| compound | symmetry | system | theory | remark | result |
|---|---|---|---|---|---|
| LiAlHf2N4 | Pc | - | ML-HSE | - | predicted band gap 3.75 eV |
| cubic BaF2(110) on an orthorhombic SrH2(001) substrate | - | - | ML-r²SCAN+rVV10 with HSE06 band edges | - | valence-band edge of the film above that of the substrate -4.39 eV |
| Sb(0001) on YF3(010) | - | - | ML-r²SCAN+rVV10 with HSE06 band edges | - | Ec − EF at the interface 3.97 eV |
| KRbNaPS4 | C2/c | - | ML-r²SCAN+D4 | - | bulk modulus K 20.0 GPa |
| CrMoN18F16 | P-43m | - | ML-r²SCAN | - | bulk modulus K 9.3 GPa |
| Ga2GeO5 | Pbcm | - | ML-r²SCANh | - | ε_inf 3.31 |
| Nb2GeB2 | Cmmm | - | ML-r²SCAN | - | ΔEf -0.57 eV atom⁻¹ |
| amorphous Al0.4Si0.4Ca0.2O1.204N0.264 | - | - | ML-r²SCAN with HSE06's shift | a learned potential made the glass; this method failed a lab check | predicted Tauc optical gap 5.51 eV |
| Sc5H3Ir4 | R-3m | - | ML-r²SCAN | - | electron-phonon resistivity at 300 K 27.8 μΩ·cm |
| Si3(BO3)4 | I-43d | Sc interstitial defect | an ML model of the study of a defect (r²SCAN, against HSE06's band edges) | further charges may be stable | E_form (mid-gap Fermi level, growth conditions favoring the defect) 3.52 eV |
| orthorhombic YGe(010) deposited on monoclinic Lu2SiO5(11-1) | - | - | ML-r²SCAN+rVV10 with HSE06 band edges | this method failed a lab check | Ec − EF at the interface 1.37 eV |
| orthorhombic Ag2GeS3(100) on a cubic InP(100) substrate | - | - | ML-r²SCAN+rVV10 with HSE06 band edges | - | valence-band edge of the film above that of the substrate -0.60 eV |
| HfPdCuAl | F-43m | - | ML-r²SCAN, quasi-harmonic to first order | - | average linear CTE at room temperature (r2SCAN) 11.6 ppm/K |
| (110) YCoGa3Ge surface | I4mm | - | an ML model of the study of adsorption in HSE06+D4 (starting from r²SCAN's structures) | - | HSE06-D4 adsorption energy of CO -2.00 eV |
| largely disordered Zr3Rh/Al2O3 interface | - | - | ML-r²SCAN | a learned potential made the glass | unrelaxed work of separation 3.91 J m⁻² |
| C15b Laves phase MgCu4Sn | - | single Mg ↔ Sn site swap, charge: 0 | ML-r²SCAN | - | site-exchange energy for two neighboring atoms 0.80 eV |
| CdSi5As5P9 | P1 | - | ML-r²SCAN | - | ΔEf -0.09 eV atom⁻¹ |
| (551) Ni6OsZn surface | Fm-3m | - | ML-r²SCAN | - | surface formation energy 2.38 J m⁻² |
| cubic OsSi(110) on a monoclinic InTaO4(110) substrate | - | - | ML-r²SCAN+rVV10 with HSE06 band edges | - | valence-band edge of the film above that of the substrate 3.87 eV |
| amorphous Ge17As37Te46 | - | - | ML-r²SCAN+rVV10 | a learned potential made the glass | density 5.22 g/cc |
| LaNiAgGe2 | P3 | - | ML-r²SCAN | - | shear modulus G 47.3 GPa |
| defect chalcopyrite manganese thiogallate | - | - | ML-r²SCAN+rVV10 | - | mean κ_lat at room temperature with no phonon–isotope scattering (r2SCAN phonon BTE) 11.4 W/(m K) |
| amorphous Ti18C71O11 (2.637 g/cc) | - | - | ML-r²SCAN+rVV10 | a learned potential made the glass | energy of formation from the elements -0.18 eV atom⁻¹ |
| crystalline Nb3HfN4/HfO2 interface | - | - | ML-r²SCAN | a learned potential made the glass | unrelaxed work of separation 2.02 J m⁻² |
| Ca3La3Y3Pt2Au | Cm | - | ML-r²SCAN | - | plasma frequency 1.74 eV |
| CuZn2AlSe4 | I-42m | T = 300 K | ML-r²SCAN | - | κL (isotopically pure) 8.8 W/(m K) |
| fcc rhodium | - | Sc at infinite dilution | ML-r²SCAN | - | solution enthalpy referenced to the pure solute element -2.36 eV |
| YZn2InO4 | P-3m1 | - | ML-r²SCAN | - | low-frequency dielectric constant 17.5 |
| potassium tetrafluoroaurate | I4/mcm | - | ML-r²SCAN | - | low-frequency dielectric constant 4.19 |
| amorphous Ge16Sb16Te56Se12 | - | - | ML-r²SCAN with HSE06's shift | a learned potential made the glass; this method failed a lab check | predicted Tauc optical gap 0.69 eV |
| orthorhombic NiGe(101)/cubic HfC(100) interface | - | - | ML-r²SCAN+rVV10 | this method failed a lab check | interfacial work of separation 2.61 J m⁻² |
| MgVO2 | P21/c | - | ML-r²SCAN | - | ΔEf -2.57 eV atom⁻¹ |